Estimates for ideal, clean interfaces

formula; functional; remark; result
interface between Mo(110) and B-terminated MgB₂(0001); ML-r2SCAN+rVV10; this method has passed no lab check, and failed one on pairs that react; work of interfacial separation per unit area 6.21 J m-2
R3̄ La₄Ti₃O₁₂(011̄2) with a P2₁3 CoSi(111) overlayer; ML-r2SCAN+rVV10; this method failed a lab check: work of separation; interface separation energy 1.41 J m-2
Pnma LaGaO₃(001) with a Cmcm Nb₂B₃(010) overlayer; ML-r2SCAN+rVV10; this method failed a lab check: work of separation; interface separation energy 2.85 J m-2
interface between Cd(0001) and BeO(112̄0); ML-r2SCAN+rVV10; this method failed a lab check: a work of adhesion's change between two substrates; work of interfacial separation per unit area 0.35 J m-2
P6₃/mmc CrSb(101̄0) with an I4/mmm Gd₂BiO₂(001) overlayer; ML-r2SCAN+rVV10; -; interface separation energy 1.84 J m-2
P6₂22 NbGe₂(0001) with a Pm3̄n V₃Si(111) overlayer; ML-r2SCAN+rVV10; -; interface separation energy 3.89 J m-2
Pm3̄m ScF₃(100) with a R3̄m NaYS₂(101̄4) overlayer; ML-r2SCAN+rVV10; -; interface separation energy 0.87 J m-2
Pm-3m TmMg(100) on I-42d AgGaTe2(110); ML-r2SCAN+rVV10; this method failed a lab check: work of separation; interface separation energy 2.3 J m-2
P2₁3 CoSi(100) with a Pm3̄m ZrRu(110) overlayer; ML-r2SCAN+rVV10; -; interface separation energy 4.06 J m-2
R3̄m KDyS₂(101̄4) with a Pm3̄n Mo₃Si(110) overlayer; ML-r2SCAN+rVV10; this method failed a lab check: work of separation; interface separation energy 1.75 J m-2
interface between Pt(001) and BaO-terminated BaTiO₃(001); ML-r2SCAN+rVV10; this method failed a lab check: a work of adhesion's change between two substrates; work of interfacial separation per unit area 0.93 J m-2
C2/c Ta₂O₅(100) with a P3̄m1 PtSe₂(0001) overlayer; ML-r2SCAN+rVV10; this method failed a lab check: work of separation; interface separation energy 0.35 J m-2
F4̄3m ErAuSn(110) with a P3₂21 SiO₂(101̄1) overlayer; ML-r2SCAN+rVV10; -; interface separation energy 2.66 J m-2
interface between Hf(0001) and MoB(110); ML-r2SCAN+rVV10; this method has passed no lab check, and failed one on pairs that react; work of interfacial separation per unit area 4.66 J m-2
Pm-3m NbIr3(100) on I4/m Ba2CaWO6(001); ML-r2SCAN+rVV10; this method failed a lab check: work of separation; interface separation energy 2 J m-2
Im3̄m Mo(100) with a P6₃/mmc CuS(0001) overlayer; ML-r2SCAN+rVV10; -; interface separation energy 3.9 J m-2
interface between Sr(001) and α-silicon nitride-type Si₃N₄(101̄0); ML-r2SCAN+rVV10; this method failed its lab check; work of interfacial separation per unit area 2.03 J m-2
W(110) on SnO2(101) (rutile structure); ML-r2SCAN+rVV10; this method failed a lab check: a work of adhesion's change between two substrates; work of interfacial separation per unit area 3.81 J m-2
Fd3̄m ZnGa₂O₄(111) with a Pm3̄m Pd₃Sn(111) overlayer; ML-r2SCAN+rVV10; this method failed a lab check: work of separation; interface separation energy 2.34 J m-2
P6₃/mmc MnAs(101̄1) with a Fm3̄m TiC(100) overlayer; ML-r2SCAN+rVV10; -; interface separation energy 1.78 J m-2
P6₃/mmc AlTi₄N₃(0001) with a P2₁3 CoSi(110) overlayer; ML-r2SCAN+rVV10; -; interface separation energy 4.34 J m-2
Fm-3m NaBr(110) on F-43m BeTe(110); ML-r2SCAN+rVV10; -; interface separation energy 0.58 J m-2
Pm3̄m TbZn(110) with a P6̄m2 WN(0001) overlayer; ML-r2SCAN+rVV10; -; interface separation energy 4.36 J m-2
Fm3̄m Ag(111) with a P6₃/mmc Ti₃SiC₂(0001) overlayer; ML-r2SCAN+rVV10; -; interface separation energy 3.36 J m-2
C2/m ZnV₂O₆(001) with a Fm3̄m SrO(100) overlayer; ML-r2SCAN+rVV10; -; interface separation energy 0.75 J m-2
P-3m1 AgScSe2(10-12) on P63/mmc MgMoN2(0001); ML-r2SCAN+rVV10; -; interface separation energy 1.42 J m-2
Im3̄m Na(100) with a Pm3̄m Ti₃InN(111) overlayer; ML-r2SCAN+rVV10; -; interface separation energy 1.14 J m-2
interface between Ag(111) and MgSiN₂(100); ML-r2SCAN+rVV10; this method failed its lab check; work of interfacial separation per unit area 1.29 J m-2
R3̄m TlBiS₂(101̄4) with a Fm3̄m CeO₂(110) overlayer; ML-r2SCAN+rVV10; -; interface separation energy 0.69 J m-2
Pnma PdGe(011) with a Cmcm V₂B₃(010) overlayer; ML-r2SCAN+rVV10; -; interface separation energy 3.16 J m-2
Pm-3m HfRu(110) on Fm-3m Pt(100); ML-r2SCAN+rVV10; -; interface separation energy 5.38 J m-2
Pnma CoB(001) on I4/mmm Pt2Si(101); ML-r2SCAN+rVV10; -; interface separation energy 3.28 J m-2